Surrogate-model predictions

When a nearest-neighbor pair of an extra, interstitial F atom and a Nb_W substitution in 2H-WSe2 [P63/mmc] is calculated with ML-estimated HSE06, the defect-pair binding energy for Nb_W(-1) + F_i(-1) + h⁺ → Nb_W–F_i(-1) is 0.01 eV.
We ran surrogate HSE06 on the H_i-N_i complex in beta-SiC and found that its binding energy, neutral complex from neutral partners is 3.5 eV.
We ran ML-predicted HSE06 on the Te_Si-Mn_i complex in diamond cubic Si (remark: shallow levels aren't counted) and found that its +1/0 thermodynamic level (from VBM) is 1.13 eV.
We ran surrogate hybrid DFT (HSE06) on Zn on Al's site next to interstitial vanadium (V, which isn't a vacancy) in alpha-Al2O3 [R-3c] and found that its binding energy (positive if they attract) (between neutral defects) is 6.1 eV.
When migration of interstitial Re in AlAs [F-43m] (zinc-blende, charge +2) is calculated with ML-HSE06, the migration barrier is 1.67 eV.
We ran estimated HSE06 on the first-neighbour pair formed by the Sc-on-Hf substitution and Si substituting for Hf in monoclinic HfO2 [P21/c] and found that its binding energy (Fermi level at the host's own trapped hole's level) is 0.48 eV.
When Na substituting for Si next to S on the O site in α-quartz SiO2 [P3221] is calculated with surrogate HSE06, the complex binding energy for total charge +2 is 6.71 eV.
When a nearest-neighbor pair of a zirconium atom occupying a gallium site and molybdenum at a gallium site in β-Ga2O3 [C2/m] is calculated with ML-predicted HSE06, the binding energy (positive if they attract) (Mo_Ga(+1) + Zr_Ga(+1) → Mo_Ga–Zr_Ga(+2)) is -0.3 eV.
We ran ML-HSE06 on substitutional Fe on the Zn sublattice next to a Ge atom occupying a Zn site in zinc-blende ZnS (remark: shallow levels aren't counted) and found that its position of the 0/-1 level above the VBM is 3.32 eV.
We ran ML-HSE06 on the B_Ga-Ni_Ga pair in alpha-GaN and found that its E_B (neutral) is 0.18 eV.
When S on O's site next to a vacancy of O in m-ZrO2 is calculated with ML-estimated HSE06, the charge-neutral pair binding energy is 0.26 eV.
When a Ge_i interstitial beside an O vacancy in tetragonal GeO2 is calculated with ML-estimated HSE06 (remark: shallow levels aren't counted), the +2/0 charge-state transition energy above the VBM is 3.43 eV.
We ran ML-HSE06 on substitutional indium on the gallium sublattice paired with interstitial nitrogen in zinc-blende GaP [F-43m] and found that its binding energy (positive if they attract) (between neutral defects) is 0.07 eV.
When the Cl-on-Ge substitution next to the Mn interstitial in germanium is calculated with ML-estimated HSE06, the E_B (neutral) is 1.8 eV.
When interstitial I diffusion in TiO2 [P42/mnm] (rutile, charge +1) is calculated with ML-r2SCAN, the energy barrier for diffusion (excluding formation) is 1.09 eV.
When the N-on-B substitution in the first coordination shell of Na at an interstitial site in h-BN [P63/mmc] is calculated with ML-estimated HSE06, the energy released by the reaction N_B(+1) + Na_i(+1) → N_B–Na_i(+2) is -1.03 eV.
We ran surrogate HSE06 on the Ta_Al-O_i complex in rhombohedral LaAlO3 [R-3c] (remark: shallow levels aren't counted) and found that its 0/-1 thermodynamic level (from VBM) is 4.84 eV.
When the nearest-neighbour pair of one N atom in an interstitial position and substitutional N on the O site in wurtzite ZnO is calculated with ML-estimated HSE06, the binding energy (positive if they attract) (N_O(0) + N_i(+1) → N_O–N_i(+1)) is 1.76 eV.
We ran estimated HSE06 on the Co_i-Li_i complex in MgO [Fm-3m] and found that its pair binding energy (Co_i(0) + Li_i(+1) → Co_i–Li_i(+1)) is 0.18 eV.
We ran ML-HSE06 on F on O's site next to Sc on Sn's site in rutile SnO2 and found that its binding energy associated with F_O(+1) + Sc_Sn(0) → F_O–Sc_Sn(+1) is 0.53 eV.
When the complex formed by the vanadium interstitial and a Ga vacancy in AsGa is calculated with surrogate HSE06 hybrid DFT, the E_bind for V_{Ga}^-1 + vanadium_{i}^+1 ⇌ (V_{Ga}–vanadium_{i})^0 (energy cost of separating the pair) is 2.21 eV.
When Si on In's site next to Ti on In's site in cubic In2O3 is calculated with ML-estimated HSE06, the pair binding energy at total charge +2 is -0.03 eV.
When Y on Zr's site next to interstitial Mn in Hf0.5Zr0.5O2 in hafnia's polar orthorhombic form, with Hf and Zr in alternate (001) planes is calculated with ML-predicted HSE06 (remark: shallow levels aren't counted), the +2/+1 thermodynamic level (from VBM) is 2.3 eV.
When C-site Zr with an adjacent C vacancy in TaC (rock-salt) is calculated with ML-r2SCAN, the migration enthalpy is 4.5 eV.